| formula | space group | system | functional | remark | (-/0) acceptor level below the conduction band [eV] |
|---|---|---|---|---|---|
| GaSb | P6₃mc, no. 186 | silicon at the antimony position | ML-HSE06 | further charges may be stable | 0.72 |
| alpha-W₂HfO₈ | - | hydrogen interstitial | ML-DD-RSH-CAM | further charges may be stable | 1.13 |
| GaAgSe₂ | I4̄2d, no. 122 | arsenic at the selenium position | ML-HSE06 | further charges may be stable | 0.69 |
| GeSi | F4̄3m, no. 216 | nitrogen at the germanium position | ML-DD-RSH-CAM | further charges may be stable | 0.41 |